Surrogate-model predictions

| Compound | Theory | Remark | Work of separation [J/m²] |
|---|---|---|---|
| cubic CrN (100) deposited on orthorhombic RbO (001) | ML-r2SCAN+rVV10 | - | 0.5 |
| scheelite CaWO<sub>4</sub> (001) deposited on rhombohedral GeSb<sub>2</sub>Te<sub>4</sub> (0001) | ML-r2SCAN+rVV10 | - | 0.3 |
| Ni(111) on TaN-ended Ta2N(11−21) (ε-Fe2N structure) | ML-r2SCAN+rVV10 | this method has passed no lab check, and failed one on pairs that react | 4.5 |
| tetragonal Dy<sub>2</sub>O<sub>2</sub>Te (101) deposited on TiO<sub>2</sub> (110) (P4<sub>2</sub>/mnm) | ML-r2SCAN+rVV10 | - | 1.3 |